| Crystal | Symmetry | Case | Functional | Valence band maximum below the vacuum level [eV] |
|---|---|---|---|---|
| monoclinic Rb<sub>4</sub>PbO<sub>4</sub>(101) slab | P2<sub>1</sub>/c | from the bulk band edges | ML-r²SCAN+rVV10 | 3.59 |
| monoclinic RbIn<sub>3</sub>S<sub>5</sub>(100) slab | C2/m | from the bulk band edges | ML-HSE06 | 6.25 |
| monoclinic Na<sub>2</sub>IrH<sub>5</sub>(100) slab | Pc | from the bulk band edges | ML-r²SCAN | 4.58 |
| orthorhombic RbAuSe(100) slab | Cmcm | from the bulk band edges | ML-r²SCAN+rVV10 | 4.51 |
| tetragonal InSb<sub>2</sub>O<sub>4</sub>Cl(101) slab | P4/mmm | from the bulk band edges | ML-HSE06 | 6.03 |
| monoclinic C<sub>6</sub>H<sub>4</sub>BO<sub>2</sub>Br(100) slab | C2/c | from the bulk band edges | ML-HSE06 | 6.28 |
| triclinic Rb<sub>3</sub>Ag<sub>2</sub>HP<sub>4</sub>O<sub>14</sub>(10-2) slab | P-1 | from the bulk band edges | ML-HSE06 | 6.72 |
| orthorhombic molybdenum difluoride dioxide (MoO<sub>2</sub>F<sub>2</sub>) | Cmcm | (111) surface, from the bulk band edges | ML-HSE06 | 10.04 |
| orthorhombic BaNa<sub>2</sub>Ga<sub>17</sub>Cu<sub>14</sub>O<sub>35</sub>(012) slab | Pbcm | from the bulk band edges | ML-r²SCAN | 4.47 |
| orthorhombic europium(II) iodide (EuI<sub>2</sub>) | Pnma | (100) surface, from the bulk band edges | ML-HSE06 | 5.81 |
| monoclinic CaGe<sub>3</sub>Se<sub>4</sub>(121) slab | Pm | from the bulk band edges | ML-r²SCAN+rVV10 | 4.66 |
| wurtzite-derived Mg<sub>2</sub>PN<sub>3</sub>(010) slab | - | from the bulk band edges | ML-HSE06 | 5.50 |
| BaN2Ti | R-3m, no. 166 | (10-14) surface plane, from the bulk band edges | ML-r²SCAN | 2.49 |
| monoclinic calcium pyroniobate (Ca<sub>2</sub>Nb<sub>2</sub>O<sub>7</sub>) | C2/m | (100) surface, from the bulk band edges | ML-r²SCAN | 6.80 |
| BiSiTe3 | P-31m | (0001) surface, from the bulk band edges | ML-HSE06 | 5.15 |
| rhombohedral Sr<sub>4</sub>PdO<sub>6</sub>(01-15) slab | R-3c | from the bulk band edges | ML-HSE06 | 4.39 |
| trigonal Ag<sub>12</sub>Ir<sub>11</sub>AsS<sub>24</sub>(0001) slab | P-3m1 | from the bulk band edges | ML-r²SCAN+rVV10 | 4.82 |
| tetragonal rubidium hexafluoroniobate (RbNbF<sub>6</sub>) | P4<sub>2</sub>/mcm | (102) surface, from the bulk band edges | ML-HSE06 | 11.09 |
| orthorhombic Ti<sub>3</sub>SiO<sub>6</sub>(102) slab | Pbcm | from the bulk band edges | ML-HSE06 | 4.37 |
| monoclinic Ba<sub>2</sub>CaUS<sub>6</sub>(100) slab | P2<sub>1</sub>/c | from the bulk band edges | ML-r²SCAN+rVV10 | 5.85 |
| orthorhombic MoHfO<sub>4</sub>(110) slab | Cmcm | from the bulk band edges | ML-r²SCAN+U | 6.42 |
| orthorhombic K<sub>2</sub>SnCl<sub>4</sub>·Tl<sub>2</sub>S(011) slab | Pnma | from the bulk band edges | ML-HSE06 | 4.96 |
| rhombohedral Zn<sub>3</sub>GaB<sub>6</sub>PO<sub>12</sub>(11-20) slab | R3m | from the bulk band edges | ML-r²SCAN | 7.17 |
| Li5Zn2N3 | R-3m | (10-17) surface, from the bulk band edges | ML-r²SCAN | 3.15 |
| tetragonal Mg<sub>3</sub>B<sub>2</sub>N<sub>4</sub>(113) slab | P4<sub>2</sub>/nnm | from the bulk band edges | ML-HSE06 | 4.88 |
| tetragonal Mg<sub>2</sub>CdZnTe<sub>4</sub>(102) slab | I-42m | from the bulk band edges | ML-HSE06 | 6.04 |
| rhombohedral strontium hexafluorozirconate (SrZrF<sub>6</sub>) | R-3m | (0001) surface, from the bulk band edges | ML-r²SCAN | 9.49 |
| tetragonal SrZnAsF(001) slab | P4/nmm | from the bulk band edges | ML-HSE06 | 4.04 |
| CaRe2O8 | C2/m | (100) surface, from the bulk band edges | ML-r²SCAN+U+rVV10 | 8.88 |
| rhombohedral calcium orthotellurate (Ca<sub>3</sub>TeO<sub>6</sub>) | R3 | (10-11) surface, from the bulk band edges | ML-r²SCAN+U | 4.99 |
| orthorhombic LaMnF<sub>6</sub>(011) slab | Cmcm | from the bulk band edges | ML-HSE06 | 8.70 |
| trigonal nickel tantalate (NiTa<sub>2</sub>O<sub>6</sub>) | P321 | (20-21) surface, from the bulk band edges | ML-r²SCAN | 7.51 |